At the ML-r²SCAN+rVV10 with HSE06 band edges level, carbon at the selenium position in BaSe₃ in P4̄2₁m, tetragonal (in the growth that favours it most) (remark: further charges may be stable) shows a formation energy with Fermi level at valence band top (charge 0) of 4.00 eV.
According to ML-r²SCAN+rVV10 with HSE06 band edges, Be vacancy in MgBeSi2Sb4 in I-4 (in the growth that favours it most) (remark: further charges may be stable) has a formation energy with Fermi level at valence band top (charge 0) of 1.62 eV.